# Neural-network predictions for known or invented materials

crystal & space group & theory & remark & result \\
\hline
InW on amorphous HfO2 & - & ML-r2SCAN & a learned potential made the glass; this method failed a lab check & effective work function 4.00 eV \\
C$_{20}$H$_{18}$N$_4$O$_{12}$S$_2$ & P2$_1$/m & ML-r2SCAN+rVV10 & - & electron effective mass m* 5.7 m0 \\
silicon barium boron yttrium oxynitride glass (Si$_{0.54}$Ba$_{0.24}$B$_{0.17}$Y$_{0.05}$O$_{0.708}$N$_{0.628}$) & - & ML-r2SCAN with HSE06's shift & a learned potential made the glass; this method failed a lab check & estimated E$_{Tauc}$ 4.55 eV \\
molybdenum in aluminum at 850 K & - & ML-r2SCAN & - & grain-boundary segregation free energy ΔG$_{seg}$ -0.33 eV \\